Q: What does ML-HSE06 give for Gd3Sc2At5Br10 [R3, rhombohedral]?
A: The predicted band gap is 3.29 eV.

Task: estimate the ML-HSE06 result for KNbWO6 [Ima2, orthorhombic].
Answer: predicted band gap 4.57 eV

Q: What does ML-HSE06 give for LiLa3Ti2O9 [P2_1/c, monoclinic]?
A: The predicted band gap is 4.64 eV.

Task: estimate the ML-HSE06 result for KTlI4 [Pbcm].
Answer: predicted band gap 1.92 eV